A fitted model's guesses (not first-principles results)

According to ML-r2SCAN, Ba3Mg6B2C4O18 (P212121) has an orientation-averaged linear expansion coefficient α(300 K) of 11 10⁻⁶/K.

According to ML-r2SCAN, Al$_{2}$Ru$_{3}$ (Im-3m) has an orientation-averaged linear expansion coefficient α(300 K) of 8 10⁻⁶/K.

At the ML-r2SCAN level, Pd$_{3}$Si (P6$_{3}$/mmc) shows an orientation-averaged linear expansion coefficient α(300 K) of 14 10⁻⁶/K.

At the ML-r2SCAN level, TiNb$_{2}$Mo (P4/mmm) shows an orientation-averaged linear expansion coefficient α(300 K) of 7 10⁻⁶/K.

At the ML-r2SCAN level, HfZr$_{2}$N (C222$_{1}$) shows an orientation-averaged linear expansion coefficient α(300 K) of 6 10⁻⁶/K.

At the ML-r²SCAN+rVV10, quasi-harmonic to first order level, Hf5Sn6Se2S20 (P21) shows an average linear CTE at 300 K (r2SCAN) of 10 10⁻⁶/K.

According to ML-r²SCAN, quasi-harmonic to first order, Fe3Ni2 (R-3m) has an average linear CTE at 300 K (r2SCAN) of 12 10⁻⁶/K.

According to ML-r²SCAN, quasi-harmonic to first order, Nb$_{3}$GaB$_{8}$ (P6/mmm) has an average linear CTE at 300 K (r2SCAN) of 8 10⁻⁶/K.

According to ML-r²SCAN, quasi-harmonic to first order, LiTiAlTlMoAu$_{3}$ (Pmmm) has an average linear CTE at 300 K (r2SCAN) of 15 10⁻⁶/K.

According to ML-r²SCAN, quasi-harmonic to first order, Mn$_{3}$Co$_{6}$Si$_{4}$Ge$_{2}$ (P-3m1) has an average linear CTE at 300 K (r2SCAN) of 11 10⁻⁶/K.

According to ML-r²SCAN, quasi-harmonic to first order, BaCaBi$_{2}$O$_{2}$F$_{6}$ (R3m) has an average linear CTE at 300 K (r2SCAN) of 19 10⁻⁶/K.

According to ML-r²SCAN, quasi-harmonic to first order, LaRhTeO$_{6}$ (P312) has an average linear CTE at 300 K (r2SCAN) of 4 10⁻⁶/K.